Ca6Zr6Mn2Cu (space group Fm-3m, no. 225) by ML-r2SCAN meta-GGA -> interband ε2 (1.5 eV) 24.0
Mg28Al14VZn7 (space group P-42m, no. 111) by ML-r2SCAN meta-GGA -> interband ε2 (1.5 eV) 50.4